These calculated values have been blurred a little, so none is exact.

Going by approximate HSE06 hybrid DFT, the binding energy (positive if they attract) (between neutral defects) for a Ga–Ga defect pair (GaGe–GaGe) in tetragonal GeO2 should be -0.4 eV.
Method: approximate HSE06 hybrid DFT; property: binding energy (positive if they attract) (between neutral defects); structure: a P–C defect pair (PSi–CSi) in 4H-SiC (#186); value: about 0.27 eV.
Evaluating the binding energy (positive if they attract) (between neutral defects) for a Be–Sc defect pair (Be_i–Sc_Ga) in wurtzite GaN (#186) with approximate HSE06 hybrid DFT gives about 0.7 eV.
For the binding energy (positive if they attract) (between neutral defects) for C on P's site next to Zn on In's site in zinc-blende InP (F-43m), the approximate HSE06 hybrid DFT value is about -0.1 eV.
In the approximate HSE06 hybrid DFT description of Li on Zn's site next to interstitial H in wurtzite ZnO (P63mc) (remark: a level of Li_Zn(0) may be missing; Li_Zn probably holds its hole too weakly here), the binding energy (positive if they attract) (between neutral defects) is about 3.62 eV.
For an oxygen divacancy (VO–VO) in rutile GeO2, the approximate HSE06 hybrid DFT binding energy (positive if they attract) (between neutral defects) is about 1.39 eV.
Estimated binding energy (positive if they attract) (between neutral defects) for Si on Ga's site next to a vacancy of P in zinc-blende GaP (F-43m) (remark: Si_Ga–v_P can rearrange into a lower defect; v_P can rearrange into a lower defect) (approximate HSE06 hybrid DFT): 1.80 eV.
For N on O's site next to interstitial Cu in α-quartz SiO2 (P3221), the binding energy (positive if they attract) (between neutral defects) at the approximate HSE06 hybrid DFT level of theory is 5.2 eV.
For a system consisting of a vacancy–F defect pair (VZr–FO) in monoclinic HfZrO4 (#7, an ordered alloy) (remark: the host may rearrange around F_O–v_Zr(0); F_O–v_Zr can rearrange into a lower defect; v_Zr(0) can rearrange into a lower defect; the host may rearrange around v_Zr(0); v_Zr can rearrange into a lower defect), the approximate HSE06 hybrid DFT binding energy (positive if they attract) (between neutral defects) is about 4.68 eV.
Evaluating the binding energy (positive if they attract) (between neutral defects) for a Li–Zr defect pair (Li_i–Zr_Si) in alpha-quartz SiO2 (#154) with approximate HSE06 hybrid DFT gives about 1.08 eV.
Property: binding energy (positive if they attract) (between neutral defects); system: a Ca–Ca defect pair (CaY–CaY) in C-type Y2O3; approximate HSE06 hybrid DFT value: about 0.6 eV.
The short answer is that the approximate HSE06 hybrid DFT binding energy (positive if they attract) (between neutral defects) for a Ge–C defect pair (GeZr–CO) in monoclinic ZrO2 (#14) is about 2.0 eV.
The binding energy (positive if they attract) (between neutral defects) obtained with approximate HSE06 hybrid DFT for a Sn–As defect pair (SnGe–AsGe) in diamond-cubic Ge is -0.4 eV.
